Crystal & Space group & System & Theory & Remark & Result \\
\hline
Ag3CsLa2Zn4 & P-31m, trigonal & - & ML-r²SCAN & - & product of bulk resistivity and mean free path (ρ0λ) along the optimal axis 15.7 ×10⁻¹⁶ Ω m² \\
Ga5MnSr & P4/mmm, tetragonal & - & ML-r²SCAN & - & plasma frequency along the direction where it is lowest 3.90 eV \\
Ag2BiSbSe4 & P-1 & at 300 K & ML-r2SCAN+rVV10 & - & anharmonic linewidth/frequency (heat-capacity-weighted, %) 7.90 \\
La7Co3 & P63mc & - & ML-r²SCAN & - & average speed of sound 1.38 km s⁻¹ \\
Br8Cs3IrSn & Pmn21, orthorhombic & - & ML-r2SCAN+rVV10 & - & predicted band gap volume deformation potential 0.54 eV \\
Be2PuRuSc2 & P-62c, hexagonal & - & ML-r²SCAN & - & vibrational Helmholtz free energy at 1000 K -327 meV per atom \\
AgP2Rb5 & Immm, orthorhombic & (123)-oriented surface, from the bulk band edges & ML-HSE & - & electron affinity 0.82 eV \\
amorphous Al54Pd35Y11 oxide & - & - & ML-r2SCAN+rVV10 & a learned potential made the glass & bond length averaged over all bonds 1.979 Å \\
a-Sn0.28In0.28Zr0.25Si0.19O1.86 & - & - & ML-r2SCAN+rVV10 & a learned potential made the glass & average cation coordination number 5.58 \\
AlCoPt14 & I4/m, tetragonal & - & ML-r²SCAN & - & E-modulus 214 GPa \\
C2CoFeLa & I-4m2, tetragonal & - & ML-r²SCAN & - & average speed of sound 3.93 km s⁻¹ \\
BiK2Rb & Cc, monoclinic & - & ML-r2SCAN+rVV10 and r2SCAN & - & m_pol (holes) 3.61 m_0 \\